Machine-learning estimates, not calculations

NiSi(111) [Pnma]/Cu2SnTe3(121) [Imm2] interface by ML-r²SCAN+rVV10 → work of separation 1.68 J/m2
P63/mmc Dy(0001) on R-3m RbHoS2(10-11) by ML-r²SCAN+rVV10 (remark: this method failed a lab check: work of separation) → work of separation 1.29 J/m2
FePt(101) [P4/mmm]/Ir(110) [Fm-3m] interface by ML-r²SCAN+rVV10 → work of separation 4.34 J/m2
Co2Si(101) [Pnma]/Nb2AlC(0001) [P63/mmc] interface by ML-r²SCAN+rVV10 → work of separation 5.51 J/m2